Surrogate-model predictions

With estimated r2SCAN+rVV10, we obtain for Li₂S (110) [Fm3̄m] with an YGe₃ (010) [Cmcm] overlayer (remark: this method failed a lab check: work of separation) a work of separation per unit area of 1.1 J/m2.

Calculations on YB₄ (001) [P4/mbm] with a Mo₃Al₂C (100) [P4₁32] overlayer with estimated r2SCAN+rVV10 yield a work of separation per unit area of 4.1 J/m2.

Calculations on PbSe (110) [Fm3̄m] with a Gd₃NbO₇ (100) [Cmcm] overlayer with estimated r2SCAN+rVV10 yield a work of separation per unit area of 1 J/m2.

With estimated r2SCAN+rVV10, we obtain for P21/c Ca3WO6(10-1) on Fd-3m ZnAl2O4(110) a work of separation per unit area of 2.6 J/m2.

With estimated r2SCAN+rVV10, we obtain for Fm-3m Ir(111) on I4/mcm Mo5Ge3(101) a work of separation per unit area of 4.9 J/m2.

Calculations on CaF₂ (111) [Fm3̄m] with a Pr₂O₂S (0001) [P3̄m1] overlayer with estimated r2SCAN+rVV10 yield a work of separation per unit area of 1.3 J/m2.

With estimated r2SCAN+rVV10, we obtain for Fm-3m Ag(111) on Fm-3m K2PdCl6(111) (remark: this method failed a lab check: work of separation) a work of separation per unit area of 1 J/m2.

Calculations on AlAs (100) [F4̄3m] with an ErMg (100) [Pm3̄m] overlayer with estimated r2SCAN+rVV10 (remark: this method failed a lab check: work of separation) yield a work of separation per unit area of 2.7 J/m2.

With estimated r2SCAN+rVV10, we obtain for Nb (100) [Im3̄m] with a NbC (100) [Fm3̄m] overlayer a work of separation per unit area of 5 J/m2.

With estimated r2SCAN+rVV10, we obtain for the interface between Zr (0001) and KCl (001) (remark: this method failed a lab check: a work of adhesion's change between two substrates) an interface separation energy of 0.6 J/m2.

Calculations on Ru(0001) on Ti-ended Ti3SiC2(0001) (312 MAX structure) with estimated r2SCAN+rVV10 (remark: this method has passed no lab check, and failed one on pairs that react) yield an interface separation energy of 5.6 J/m2.

Calculations on Hf₅Al₃N (101̄1) [P6₃/mcm] with a Hf₅Ge₃ (101̄1) [P6₃/mcm] overlayer with estimated r2SCAN+rVV10 yield a work of separation per unit area of 3.8 J/m2.

Calculations on NbPd₃ (001) [I4/mmm] with a NiSb (101̄1) [P6₃/mmc] overlayer with estimated r2SCAN+rVV10 yield a work of separation per unit area of 3.8 J/m2.

With estimated r2SCAN+rVV10, we obtain for ThRh₃ (110) [Pm3̄m] with a Na (100) [Im3̄m] overlayer a work of separation per unit area of 1.6 J/m2.

With estimated r2SCAN+rVV10, we obtain for ZnGa₂O₄ (100) [Fd3̄m] with a V₃B₂ (100) [P4/mbm] overlayer (remark: this method failed a lab check: work of separation) a work of separation per unit area of 4.1 J/m2.

Calculations on Y₆WO₁₂ (112̄0) [R3̄] with an In (110) [I4/mmm] overlayer with estimated r2SCAN+rVV10 (remark: this method failed a lab check: work of separation) yield a work of separation per unit area of 0.8 J/m2.

Calculations on GaAs (110) [F4̄3m] with an YPd₃ (110) [Pm3̄m] overlayer with estimated r2SCAN+rVV10 (remark: this method failed a lab check: work of separation) yield a work of separation per unit area of 2.2 J/m2.

Calculations on Pd₁₃Te₃ (111) [Fd3̄m] with an AuZn (100) [Pm3̄m] overlayer with estimated r2SCAN+rVV10 yield a work of separation per unit area of 3.5 J/m2.

Calculations on CaSnO₃ (001) [Pnma] with a HfRu (110) [Pm3̄m] overlayer with estimated r2SCAN+rVV10 (remark: this method failed a lab check: work of separation) yield a work of separation per unit area of 3.5 J/m2.

Calculations on P42/mnm Bi2MgO6(110) on Pn-3m SiC2N4(110) with estimated r2SCAN+rVV10 yield a work of separation per unit area of 0.7 J/m2.

Calculations on ZrSiO₄ (110) [I4₁/amd] with an InBr (010) [Cmcm] overlayer with estimated r2SCAN+rVV10 yield a work of separation per unit area of 0.3 J/m2.

Calculations on the interface between CuAu (101) and AlN (101̄0) with estimated r2SCAN+rVV10 (remark: this method failed its lab check) yield an interface separation energy of 1.9 J/m2.

Calculations on C2/c LaNbO4(22-1) on R-3m CdCl2(0001) with estimated r2SCAN+rVV10 yield a work of separation per unit area of 0.5 J/m2.

With estimated r2SCAN+rVV10, we obtain for F-43m CuBr(110) on P4/nmm PrOI(001) a work of separation per unit area of 0.2 J/m2.